{"formula": "Ca3 Ga4 Sb6 Si4", "sg": "P63/mcm, #193", "xc": "ML-r2SCAN+rVV10", "shear elastic modulus [GPa]": 34.5}